## K3Bi2DyS6 (C2/m)
ML-r2SCAN+rVV10 shifted to the HSE06 gap results
η_max of an ideal 0.5 μm thick solar cell (direct transitions only): 2.7 %

## La4AlSe (Cmcm)
ML-r2SCAN+rVV10 results
modulus of hydrostatic compression: 43 GPa

## ZrV5Zn2 (P-4m2)
ML-r²SCAN results
Re(ε) at 633 nm: -2.4

## La3PTe2 (Immm)
ML-r2SCAN+rVV10 results
plasma frequency along the direction where it is highest: 4.08 eV

## Cd3Se2Br2 (C2/m)
ML-r2SCAN+rVV10 results
estimated direct band gap with SOC: 1.70 eV

## Al3Ni2Ga (Fd-3m)
ML-r²SCAN results
vib. free energy (1000 K): -309 meV/atom

## KB4Ir2Pd2 (I-4m2)
ML-r²SCAN results
volume: 14.6 Å3/atom

## AgGa2 (P4/nmm)
ML-r²SCAN results
absorptive part of the interband relative permittivity at 2 eV: 28.7